# Values estimated by a neural network for real and hypothetical materials

ML-r2SCAN+rVV10 gives TiAl(101) in contact with Sr-terminated orthorhombic perovskite-type SrSnO3(010) (remark: this method failed a lab check) a reversible work per unit area to separate the interface into two free surfaces of 1.28 J/m2.
ML-r2SCAN+rVV10 predicts that CuZn(110) in contact with TiSi-terminated Mn5Si3-type Ti5Si3(10−11) (remark: this method failed a lab check) has a reversible work per unit area to separate the interface into two free surfaces of 2.95 J/m2.
ML-r2SCAN+rVV10 predicts that Sn(100) in contact with X2 oxyorthosilicate-type Y2SiO5(001) (remark: this method failed a lab check) has a reversible work per unit area to separate the interface into two free surfaces of 0.66 J/m2.
ML-r2SCAN+rVV10 predicts that Au(001) in contact with Mo-terminated CuAl2-type Mo2B(001) (remark: this method failed a lab check) has a reversible work per unit area to separate the interface into two free surfaces of 3.93 J/m2.
ML-r2SCAN+rVV10 gives Sc(0001) in contact with ThH2-type Pt2Si(100) (remark: this method failed a lab check) a reversible work per unit area to separate the interface into two free surfaces of 4.35 J/m2.
ML-r2SCAN+rVV10 predicts that Pb(001) in contact with litharge-type PbO(001) (remark: this method failed a lab check) has a reversible work per unit area to separate the interface into two free surfaces of 0.30 J/m2.
ML-r2SCAN+rVV10 predicts that NiAl(110) in contact with ThH2-type Pt2Si(112) (remark: this method failed a lab check) has a reversible work per unit area to separate the interface into two free surfaces of 3.15 J/m2.
ML-r2SCAN+rVV10 predicts that Pb(111) in contact with andalusite-type Al2SiO5(101) (remark: this method failed a lab check) has a reversible work per unit area to separate the interface into two free surfaces of 0.36 J/m2.
ML-r2SCAN+rVV10 gives Os(0001) in contact with rock salt-type KCl(110) (remark: this method failed a lab check) a reversible work per unit area to separate the interface into two free surfaces of 0.51 J/m2.
ML-r2SCAN+rVV10 predicts that Zn(0001) on PbWO4(101) (scheelite structure) (remark: this method failed a lab check) has a reversible work per unit area to separate the interface into two free surfaces of 0.45 J/m2.
ML-r2SCAN+rVV10 predicts that Na(110) in contact with trigonal boria-type B2O3(01−11) (remark: this method failed a lab check) has a reversible work per unit area to separate the interface into two free surfaces of 0.27 J/m2.
ML-r2SCAN+rVV10 predicts that Ga(010) in contact with GeO2(110) (rutile type) (remark: this method failed a lab check) has a reversible work per unit area to separate the interface into two free surfaces of 1.31 J/m2.
ML-r2SCAN+rVV10 predicts that Ir(111) in contact with molybdenum disilicide-type WSi2(101) (remark: this method failed a lab check) has a reversible work per unit area to separate the interface into two free surfaces of 4.60 J/m2.
ML-r2SCAN+rVV10 gives Hf(0001) in contact with CrB-type VB(101) (remark: this method failed a lab check) a reversible work per unit area to separate the interface into two free surfaces of 4.64 J/m2.
ML-r2SCAN+rVV10 gives CuZn(110) in contact with Ga-terminated 211 MAX-type Ti2GaC(0001) (remark: this method failed a lab check) a reversible work per unit area to separate the interface into two free surfaces of 2.66 J/m2.
ML-r2SCAN+rVV10 predicts that Pt3Sn(111) in contact with MnP-type PdSi(111) (remark: this method failed a lab check) has a reversible work per unit area to separate the interface into two free surfaces of 2.97 J/m2.
ML-r2SCAN+rVV10 gives Ir(111) on Ta2C(01−11) (anti-CdI2 structure) (remark: this method failed a lab check) a reversible work per unit area to separate the interface into two free surfaces of 4.97 J/m2.
ML-r2SCAN+rVV10 predicts that Tl(0001) in contact with orthorhombic perovskite-type SrSnO3(001) (remark: this method failed a lab check) has a reversible work per unit area to separate the interface into two free surfaces of 0.81 J/m2.
ML-r2SCAN+rVV10 gives Cr(110) in contact with orthorhombic perovskite-type LaGaO3(100) (remark: this method failed a lab check) a reversible work per unit area to separate the interface into two free surfaces of 2.48 J/m2.
ML-r2SCAN+rVV10 gives Ir(111) on HfSiO4(101) (zircon structure) (remark: this method failed a lab check) a reversible work per unit area to separate the interface into two free surfaces of 1.19 J/m2.
ML-r2SCAN+rVV10 gives CoAl(110) in contact with orthorhombic perovskite-type NaTaO3(120) (remark: this method failed a lab check) a reversible work per unit area to separate the interface into two free surfaces of 0.98 J/m2.
ML-r2SCAN+rVV10 predicts that Au(111) in contact with C49-type HfSi2(101) (remark: this method failed a lab check) has a reversible work per unit area to separate the interface into two free surfaces of 2.50 J/m2.
ML-r2SCAN+rVV10 predicts that CuAu(101) in contact with FeB-type TiB(101) (remark: this method failed a lab check) has a reversible work per unit area to separate the interface into two free surfaces of 3.11 J/m2.
ML-r2SCAN+rVV10 predicts that CuAu(101) on AlF3(11−20) (rhombohedral trifluoride structure) (remark: this method failed a lab check) has a reversible work per unit area to separate the interface into two free surfaces of 0.29 J/m2.